BaB2Se4 (Cc), N on Se's site / ML-HSE06 (remark: further charges may be stable) / transition level ε(+/0) measured from the VBM 0.40 eV